Surrogate-model predictions

ML-estimated r2SCAN+rVV10 run on hexagonal NdGa2 (10-11)/rhombohedral B13C2 (01-12) junction finished: work of interfacial separation = 3.1 J/m²
ML-estimated r2SCAN+rVV10 run on cubic ScNi2 (100)/rhombohedral Pt3Te4 (0001) junction finished: work of interfacial separation = 2.2 J/m²
ML-estimated r2SCAN+rVV10 run on tetragonal ZnP2 (001)/orthorhombic ZrO2 (110) junction finished: work of interfacial separation = 1.2 J/m²
ML-estimated r2SCAN+rVV10 run on cubic Au (110)/cubic CsH (100) junction (remark: this method failed a lab check: work of separation) finished: work of interfacial separation = 1.1 J/m²
ML-estimated r2SCAN+rVV10 run on cubic PdCu3 (111)/cubic Na (111) junction finished: work of interfacial separation = 1.4 J/m²
ML-estimated r2SCAN+rVV10 run on C2/c Y2SiO5(11-1) on P-3m1 CaMg2Bi2(0001) finished: work of interfacial separation = 1.2 J/m²
ML-estimated r2SCAN+rVV10 run on hexagonal YbSi2 (10-11)/hexagonal Mo2GaC (0001) junction finished: work of interfacial separation = 3.9 J/m²
ML-estimated r2SCAN+rVV10 run on cubic KMgF3 (110)/tetragonal AgAuF4 (101) junction finished: work of interfacial separation = 0.6 J/m²